At the ML-r2SCAN level, orthorhombic TiSc<sub>2</sub>Ga<sub>6</sub> [No. 21] shows an estimated energy band gap of 0.0 eV.
According to ML-r2SCAN, hexagonal La<sub>2</sub>Rh<sub>3</sub>Zn [No. 194] has an estimated energy band gap of 0.0 eV.